Q: What does ML-DFT-r2SCAN give for a solid solution of cadmium in nickel at a temperature of 800 K?
A: The Gibbs free energy of grain boundary segregation is -0.72 eV.

Q: What does ML-DFT-r2SCAN give for a solid solution of barium in copper at a temperature of 600 K?
A: The Gibbs free energy of grain boundary segregation is -2.31 eV.

Task: estimate the ML-DFT-r2SCAN result for a solid solution of niobium in palladium at a temperature of 750 K.
Answer: Gibbs free energy of grain boundary segregation -0.08 eV

Q: What does ML-DFT-r2SCAN give for a solid solution of niobium in aluminum at a temperature of 500 K?
A: The Gibbs free energy of grain boundary segregation is -0.38 eV.

Task: estimate the ML-DFT-r2SCAN result for a solid solution of zirconium in silver at a temperature of 600 K.
Answer: Gibbs free energy of grain boundary segregation -0.14 eV

Q: What does ML-DFT-r2SCAN give for a solid solution of barium in copper at a temperature of 450 K?
A: The Gibbs free energy of grain boundary segregation is -2.33 eV.

Q: What does ML-DFT-r2SCAN give for B in Ni at 450 K?
A: The Gibbs free energy of grain boundary segregation is -1.63 eV.

Task: estimate the ML-DFT-r2SCAN result for a solid solution of strontium in ruthenium at a temperature of 600 K.
Answer: Gibbs free energy of grain boundary segregation -1.67 eV